# Properties predicted by machine learning for known or invented materials (not simulated directly)

Q: What does ML-r2SCAN give for tetragonal VGa₅Cu₅Pd₅ (P4₂/mmc)?
A: The predicted VBM–CBM gap is 0.00 eV.

Task: estimate the ML-r²SCAN+rVV10 with HSE06 band edges result for tetragonal Ga₂Te₅ (121) on orthorhombic BaGeO₃ (001).
Answer: valence-band offset (Ga₂Te₅ minus BaGeO₃) 2.76 eV